Properties predicted by machine learning (not calculations)

ML-r2SCAN with HSE06 band edges predicts that substitutional F on the O site (F_{O}) in ordered LiTa0.125Nb0.875O3 (R3) (at the allowed chemical potentials that minimize its formation energy) (remark: further charges may be stable) has a defect formation enthalpy with the Fermi energy at midgap of -0.8 eV.

an ML model of the study of a defect (r2SCAN, against HSE06's band edges) gives substitutional C on the O site (C_{O}) in scandium tantalate (ScTaO4) (P2/c) (remark: further charges may be stable) a defect formation energy E_f (E_F at midgap, most favorable chemical potentials) of 3.6 eV.

ML-r2SCAN with HSE06 band edges predicts that interstitial O in Sm4Al2O9 (P63/mmc) (in the growth that favours it most) (remark: further charges may be stable) has a defect formation enthalpy with the Fermi energy at midgap of 0.5 eV.

an ML model of the study of a defect (r2SCAN, against HSE06's band edges, with one trapped carrier's self-interaction removed) gives substitutional Sr on the Sc site (Sr_{Sc}) in Sc2GeO5 (C2/c) (remark: further charges may be stable) a defect formation energy E_f (E_F at midgap, most favorable chemical potentials) of 1.4 eV.

ML-r2SCAN with HSE06 band edges gives substitutional Sr on the Ag site (Sr_{Ag}) in Ag4P2S7 (C2/c) (at the allowed chemical potentials that minimize its formation energy) (remark: further charges may be stable) a defect formation enthalpy with the Fermi energy at midgap of 1.5 eV.

ML-r2SCAN+rVV10 with HSE06 band edges predicts that In vacancy in SrIn2P2 (P63/mmc) (in the growth that favours it most) (remark: further charges may be stable) has a defect formation enthalpy with the Fermi energy at midgap of 1.7 eV.

ML-r2SCAN with HSE06 band edges predicts that interstitial H in Na16Te2As3N (Cc) (in the growth that favours it most) (remark: further charges may be stable) has a defect formation enthalpy with the Fermi energy at midgap of 0.4 eV.

ML-r2SCAN+rVV10 with HSE06 band edges gives substitutional C on the N site (C_{N}) in thorium nitride iodide (ThNI) (P4/nmm) (at the allowed chemical potentials that minimize its formation energy) (remark: further charges may be stable) a defect formation enthalpy with the Fermi energy at midgap of 0.9 eV.

an ML model of the study of a defect (r2SCAN, against HSE06's band edges) gives a native O interstitial (O_{i}) in ordered Al0.4Ga0.6ZnNO (Cmcm) (remark: further charges may be stable) a defect formation energy E_f (E_F at midgap, most favorable chemical potentials) of 3.7 eV.

ML-r2SCAN with HSE06 band edges predicts that Zr on Y's site in YN (Fm-3m) (in the growth that favours it most) (remark: further charges may be stable) has a defect formation enthalpy with the Fermi energy at midgap of -0.9 eV.

an ML model of the study of a defect (r2SCAN+rVV10, against HSE06's band edges) gives interstitial H in LiZrPdAl (F-43m) (remark: further charges may be stable) a defect formation energy E_f (E_F at midgap, most favorable chemical potentials) of 1.2 eV.

ML-r2SCAN with HSE06 band edges gives substitutional N on the S site (N_{S}) in HgBe4S5 (I-4) (at the allowed chemical potentials that minimize its formation energy) (remark: further charges may be stable) a defect formation enthalpy with the Fermi energy at midgap of 2.1 eV.

ML-r2SCAN with HSE06 band edges predicts that substitutional O on the F site (O_{F}) in aluminum fluoride (AlF3) (Cmcm) (at the allowed chemical potentials that minimize its formation energy) (remark: further charges may be stable) has a defect formation enthalpy with the Fermi energy at midgap of 1.8 eV.

ML-r2SCAN+rVV10 with HSE06 band edges gives a Te-on-Zn antisite defect (Te_{Zn}) in ordered Mg0.5Zn0.5Te (R3m) (at the allowed chemical potentials that minimize its formation energy) (remark: further charges may be stable) a defect formation enthalpy with the Fermi energy at midgap of 1.7 eV.

ML-r2SCAN+rVV10 with HSE06 band edges gives O on S's site in Ge2P2S6 (Pc) (in the growth that favours it most) (remark: further charges may be stable) a defect formation enthalpy with the Fermi energy at midgap of 0.4 eV.

ML-r2SCAN with HSE06 band edges predicts that substitutional Cl on the O site (Cl_{O}) in La2MoO6 (I4_1/acd) (at the allowed chemical potentials that minimize its formation energy) (remark: further charges may be stable) has a defect formation enthalpy with the Fermi energy at midgap of 1.1 eV.

ML-r2SCAN with HSE06 band edges predicts that N on O's site in CaMgGe2O6 (C2/c) (in the growth that favours it most) (remark: further charges may be stable) has a defect formation enthalpy with the Fermi energy at midgap of 2.3 eV.

ML-r2SCAN+rVV10 with HSE06 band edges gives O on Te's site in Mg3ZnTe4 (P-43m) (in the growth that favours it most) (remark: further charges may be stable) a defect formation enthalpy with the Fermi energy at midgap of 2.0 eV.

ML-r2SCAN+rVV10 with HSE06 band edges gives a vacancy on the Au sublattice (V_{Au}) in AuIrS2 (C2/c) (at the allowed chemical potentials that minimize its formation energy) (remark: further charges may be stable) a defect formation enthalpy with the Fermi energy at midgap of 0.3 eV.

ML-r2SCAN+rVV10 with HSE06 band edges gives substitutional Br on the S site (Br_{S}) in Ba3TiS5 (I4/mcm) (at the allowed chemical potentials that minimize its formation energy) (remark: further charges may be stable) a defect formation enthalpy with the Fermi energy at midgap of -0.4 eV.

ML-r2SCAN with HSE06 band edges gives substitutional P on the Si site (P_{Si}) in BaBeSiO4 (P6_3) (at the allowed chemical potentials that minimize its formation energy) (remark: further charges may be stable) a defect formation enthalpy with the Fermi energy at midgap of -0.3 eV.

ML-r2SCAN with HSE06 band edges predicts that substitutional Cl on the O site (Cl_{O}) in benitoite-type KMgP3O9 (at the allowed chemical potentials that minimize its formation energy) (remark: further charges may be stable) has a defect formation enthalpy with the Fermi energy at midgap of 2.0 eV.

ML-r2SCAN with HSE06 band edges predicts that a vacancy on the O sublattice (V_{O}) in LaScW2O8 (P-1) (at the allowed chemical potentials that minimize its formation energy) (remark: further charges may be stable) has a defect formation enthalpy with the Fermi energy at midgap of 2.1 eV.

an ML model of the study of a defect (r2SCAN, against HSE06's band edges) predicts that the N interstitial (N_{i}) in gallium oxide (Ga2O3) (C2/m) (remark: further charges may be stable) has a defect formation energy E_f (E_F at midgap, most favorable chemical potentials) of 5.4 eV.